{"formula": "KGeAsTe3", "sg": "No. 11", "xc": "ML-r²SCAN+rVV10", "elastic shear modulus [GPa]": 14.0}
{"formula": "Sc3BSe6", "sg": "No. 2", "xc": "ML-r²SCAN+rVV10", "elastic shear modulus [GPa]": 25.8}
{"formula": "intermetallic Ca2TaIr3", "sg": "No. 194", "xc": "ML-r2SCAN meta-GGA", "elastic shear modulus [GPa]": 63}
{"formula": "CdNiHf2O7", "sg": "Cmcm", "xc": "ML-r2SCAN meta-GGA", "elastic shear modulus [GPa]": 105}
{"formula": "LaTeBr", "sg": "P63/mmc", "xc": "ML-r²SCAN+rVV10", "elastic shear modulus [GPa]": 15.0}
{"formula": "CsAgGa2Te4", "sg": "P21/c", "xc": "ML-r²SCAN+rVV10", "elastic shear modulus [GPa]": 10.4}
{"formula": "Dy2Mo3O12", "sg": "R-3c", "xc": "ML-r2SCAN meta-GGA", "elastic shear modulus [GPa]": 17.1}
{"formula": "AlSiCN", "sg": "Pna21", "xc": "ML-r2SCAN meta-GGA", "elastic shear modulus [GPa]": 159}
{"formula": "RuIrSiSb7", "sg": "No. 1", "xc": "ML-r2SCAN meta-GGA", "elastic shear modulus [GPa]": 64}
{"formula": "intermetallic WRhAl", "sg": "No. 63", "xc": "ML-r2SCAN meta-GGA", "elastic shear modulus [GPa]": 115}
{"formula": "Ca5Mn3F16", "sg": "Cm", "xc": "ML-r²SCAN+U", "elastic shear modulus [GPa]": 28.5}
{"formula": "Co2NbAl", "sg": "Cmcm", "xc": "ML-r2SCAN meta-GGA", "elastic shear modulus [GPa]": 108}